ML estimates for known or invented materials (not simulated directly):

[ML-r2SCAN] BaTiGeO5 (space group C2/c): stiffness matrix element C11 = 196 GPa
[ML-r2SCAN] Fr4Se (space group P-421c): stiffness matrix element C11 = 15 GPa
[ML-r2SCAN] Mn2Ru3Ga (space group Cmmm): stiffness matrix element C11 = 385 GPa
[ML-r²SCAN+U] Sr3La2GaFe4O15 (space group R-3m): stiffness matrix element C11 = 309 GPa
[ML-r2SCAN] MgTi4Sn (space group P4/mmm): stiffness matrix element C11 = 158 GPa
[ML-r2SCAN] MgNiPd2 (space group P4/mmm): stiffness matrix element C11 = 185 GPa
[ML-r2SCAN] Ag2Mg3Al3 (space group R32): stiffness matrix element C11 = 120 GPa
[ML-r2SCAN] Hf6Sn3C4 (space group P-6m2): stiffness matrix element C11 = 305 GPa